Surrogate-model predictions for known or invented materials (not calculations).

crystal	space group	functional	volume-specific absorption cross-section σ_abs/V of a small sphere in H₂O (700–1350 nm) [μm²/μm³]
monoclinic Ca3ScV4W7N9	C2/m	ML-r²SCAN	5.15
In4Cu6HgAs4P5	I-4	ML-r2SCAN+rVV10	9.9
rhombohedral Sc4MgPt2Pd	R-3m	ML-r²SCAN	7.83
monoclinic LaMoSb4	Cm	ML-r²SCAN	3.28
La2AuPtCa4	P2/m	ML-r²SCAN	6.09
tetragonal Zr4AgIn3	I4/mmm	ML-r²SCAN	6.79
orthorhombic NiNb5	Cmmm	ML-r²SCAN	2.77
trigonal LaHo2Al6Sn3	P-3m1	ML-r²SCAN	3.49
cubic HoNi2Au	Fm-3m	ML-r²SCAN	4.50
rhombohedral Sr6PuMg4In4Pt6	R3m	ML-r²SCAN	5.85
trigonal Ca3Mn2IrO9	P-3m1	ML-r2SCAN+U	10.9
monoclinic Au6Zn2Sn	C2/m	ML-r²SCAN	2.32
Mg8NbZr2	C2/m	ML-r²SCAN	4.19
tetragonal LaPdGaSn2	I-4m2	ML-r²SCAN	4.43
triclinic FeNb2Mo6	P-1	ML-r²SCAN	3.13
monoclinic ZrRuFPt	P2/m	ML-r²SCAN	4.38